Surrogate-model predictions

Within ML-predicted hybrid DFT (HSE06), an interstitial iron atom paired with vanadium at the silicon position in 4H-silicon carbide is found to have a binding energy (positive if they attract) (between neutral defects) of 1.54 eV.